| Compound | Space group | Case | Theory | WF [eV] |
|---|---|---|---|---|
| YNi | Pnma | (100) surface | ML-r2SCAN | 2.6 |